Surrogate-model predictions

| formula | symmetry | system | method | remark | result |
|---|---|---|---|---|---|
| Hf1 O2 | Pca2_1 | C–Lu defect pair (C_{Hf}–Lu_{Hf}) | estimated HSE06 | shallow levels aren't counted | E_CBM - E(-/3-) 1.61 eV |
| baddeleyite (ZrO2) | - | Ba–Ti defect pair (Ba_{Zr}–Ti_{Zr}) | ML-estimated HSE06 | shallow levels aren't counted | E_CBM - E(0/2-) 3.46 eV |
| wurtzite AlN | P63mc | Li on Al's site next to Sn on Al's site | ML-estimated HSE06 | shallow levels aren't counted | donor ionization energy (+/0) 4.93 eV |